Machine-learning estimates, not calculations

At the ML-estimated HSE06 level, a silicon vacancy next to interstitial carbon in diamond cubic Si (space group Fd-3m) (remark: shallow levels aren't counted) shows a transition level below conduction band (+1/0) of 0.87 eV.
According to ML-estimated HSE06, an extra, interstitial nitrogen atom beside substitutional beryllium on the hafnium sublattice in monoclinic HfO2 (remark: shallow levels aren't counted) has a ε(0/-1) measured down from the conduction band edge of 2.81 eV.